| Crystal | Theory | Remark | avg. CN of cations |
|---|---|---|---|
| a-Ge16.6Si11B6.9O65.5 | ML-r²SCAN+rVV10 | a learned potential made the glass | 3.81 |
| amorphous Se76La14Al10 oxynitride with 46% N | ML-r²SCAN+rVV10 | a learned potential made the glass | 4.63 |
| a-In20.7La9.2Ge8.4O61.7 | ML-r²SCAN+rVV10 | a learned potential made the glass | 5.64 |
| amorphous Hf61La25Ta14 oxide | ML-r²SCAN+rVV10 | a learned potential made the glass | 6.53 |
| a-Ta15.9Pb11.4Ge7.2O65.5 | ML-r²SCAN+rVV10 | a learned potential made the glass | 5.39 |
| amorphous Si51B49 oxynitride with 80% N | ML-r²SCAN+rVV10 | a learned potential made the glass | 3.55 |
| a-Hf22.4Y13.1O64.5 | ML-r²SCAN+rVV10 | a learned potential made the glass | 6.45 |
| a-Sn21.3In9.8Ge3.8O65 | ML-r²SCAN+rVV10 | a learned potential made the glass | 5.71 |
| a-Si24.75Hf7.26W0.99O67 | ML-r²SCAN+rVV10 | a learned potential made the glass | 4.35 |
| a-Ta22.9Hf3.4Ba2.1In2.1O69.4 | ML-r²SCAN+rVV10 | a learned potential made the glass | 5.97 |
| a-Hf22.4Nb7.7Si1.9O67.9 | ML-r²SCAN+rVV10 | a learned potential made the glass | 6.14 |
| a-Si16.8La10.6B9.2O63.4 | ML-r²SCAN+rVV10 | a learned potential made the glass | 4.72 |